Crystal; Space group; Case; Functional; Remark; Result
InP/AlSb0.375As0.625 interface, coherently strained to (110)-oriented In0.25Al0.75As; -; -; ML-HSE06 + SOC; this method failed a lab check; VBO (first layer − the second layer) -0.36 eV
CuMg(OH)3; P2_12_12_1; -; ML-r2SCAN+U; -; shear modulus μ 22.6 GPa
BiPdSbO6; P-31c; O vacancy defect (Vac_O), optimal growth conditions for forming the defect; ML-r2SCAN with HSE06 band edges; further charges may be stable; formation energy for EF in the middle of the band gap 1.64 eV
Mg3ScN3; P6_3/mmc; N on the Sc site (N_Sc), optimal growth conditions for forming the defect; ML-r2SCAN with HSE06 band edges; further charges may be stable; formation energy for EF in the middle of the band gap 6.30 eV